Estimates for ideal, clean interfaces

estimated r²SCAN+rVV10 predicts that Hf(0001) on HfGeO4(112) (scheelite structure) (remark: this method failed a lab check: a work of adhesion's change between two substrates) has a work of interfacial separation per unit area of 3.42 J m-2. estimated r²SCAN+rVV10 gives Ca(111) on Sr-ended SrZrO3(101) (orthorhombic perovskite structure) (remark: this method failed a lab check: a work of adhesion's change between two substrates) a work of interfacial separation per unit area of 0.93 J m-2.